Estimates for ideal, clean interfaces

| compound | method | remark | work of separation per unit area [J m⁻²] |
|---|---|---|---|
| Fm-3m LuS(100) on Pnma Ca3SiO(100) | ML-r2SCAN+rVV10 | this method failed a lab check: work of separation | 0.65 |
| tantalum diantimonide (001) (C2/m)/Ta2GaC (0001) (P63/mmc) interface | ML-r2SCAN+rVV10 | - | 4.27 |